Machine-learning estimates, not calculations

baddeleyite-type HfO2, H_i defect paired with C occupying one Hf site at nearest-neighbour distance | ML-HSE06 (remark: shallow levels aren't counted) | ε(+3/+2) above the valence band maximum 0.23 eV
monoclinic ZrO2, K on the Zr sublattice directly beside Cl at a site normally held by O | estimated HSE06 | fixed-charge binding energy (q = +2) 0.87 eV